Estimated by a model fitted to DFT

{"compound": "Rh(001) on Mg-ended MgB2(0001) (aluminium diboride structure)", "method": "ML-estimated r2SCAN+rVV10", "remark": "this method has passed no lab check, and failed one on pairs that react", "W_sep [J m⁻²]": 4.3}
{"compound": "BP(110) (F-43m)/WSe2(0001) (P6_3/mmc) junction", "method": "ML-estimated r2SCAN+rVV10", "W_sep [J m⁻²]": 0.3}